Learned estimates of DFT results for real and hypothetical materials.

compound	space group	theory	static dielectric constant ε0
VPd7O16	P1, #1	ML-r2SCAN, with HSE06's ε∞	17.3
TiAgO4	P21/c, #14	ML-r2SCAN+U, with PBEsol+U's ε∞	53.3
Al6In5P11	Pccm	ML-r2SCANh	10.8
Ti3PdBa4O12	P-1, #2	ML-DFT-r2SCAN	57.0
Al2C3N6	C2/m, #12	ML-DFT-r2SCAN	9.5
Zn3V3Ti4Sc6O24	Imm2, #44	ML-r2SCAN+U and HSE06	20.1
W2O5I2	C2/m, #12	ML-r2SCANh	22.8
Cu9MnBa16Si2O30	C2/c, #15	ML-r2SCAN+U, with HSE06's ε∞	16.8
AgYbBaS3	Cmcm, #63	ML-r2SCANh	15.5
BiAsPoSe2	R3m, #160	ML-r2SCAN and r2SCAN+rVV10	96
Nb2SrBa3O9	P63/m, #176	ML-DFT-r2SCAN	22.5
KSrInMoO6	F-43m	ML-DFT-r2SCAN	33.4
Ca8Ga2SiPdN7	P2/c, #13	ML-DFT-r2SCAN	18.6
Cr3In2O12	R-3, #148	ML-DFT-r2SCAN	7.2
W7PaYCa23O48	P-1, #2	ML-PBEsol+U	25.6
Al2In2FeO6N	P-1, #2	ML-r2SCAN+U and HSE06	11.6